ML estimates (not first-principles results).

ML-r2SCAN+U run on MnV₃As₄O₁₆ in P6̄m2, No. 187 finished: K_0 = 95 GPa
ML-HSE06 run on AlTaN2 in P4/mmm finished: estimated energy gap = 0.00 eV
ML-r2SCAN+rVV10 with HSE06 band edges run on monolayer Bi2Te3 on Pd(110) (remark: this method failed a lab check) finished: electron barrier height = -0.34 eV
ML-r2SCAN run on amorphous Si81La17Ti2 oxide (remark: a learned potential made the glass) finished: E_form = -3.06 eV per atom
an ML model of the study of adsorption in HSE06 (starting from r2SCAN's structures) run on Nb₃SiC (130) in Cmcm, No. 63 finished: E_ad of H using HSE06 = -1.18 eV
ML-r2SCAN run on Si₂₈.₉Na₃.₆Y₃.₂O₆₄.₃ glass (remark: a learned potential made the glass) finished: static relative permittivity ε_r = 5.25
ML-r2SCAN+rVV10 run on P-62m TaN(11-20) on I4/mmm Nd2O2Te(103) (remark: this method failed a lab check) finished: work of separation = 1.17 J m⁻²
ML-r2SCAN+rVV10 run on Ca₃SrGe₄Se₆S₂ in R3̄m, No. 166 finished: estimated energy gap = 1.34 eV
ML-r2SCAN run on Ho₄Te₄S (130) in I4/m, No. 87 finished: work function = 3.25 eV
ML-r2SCAN+U run on EuPF₆ in R3̄, No. 148 finished: estimated energy gap = 2.34 eV
ML-r2SCAN run on LiDySe₂ in C2/m, No. 12 finished: isotopically pure average lattice thermal conductivity at 300 K (r2SCAN, BTE) = 2.13 W/(m K)
ML-r2SCAN+rVV10 run on Bi₆IrNi in C2/m, No. 12 finished: K_0 = 72 GPa
ML-r2SCAN+rVV10 run on Rb4CaBr6 in R-3c, (11-20) surface finished: ionization potential = 6.06 eV
ML-r2SCAN+rVV10 run on Si₂₆.₅Al₁₂Y₂.₉O₂₄.₆N₃₃.₉ glass (remark: a learned potential made the glass) finished: mass per unit volume = 3.14 g/cm^3
ML-r2SCAN+rVV10 run on AuIn5Te8 in P-42m finished: E_f = -0.36 eV per atom
ML-r2SCAN run on ZnCu₂Ba in R3̄m, No. 166 finished: unscreened plasma frequency = 5.21 eV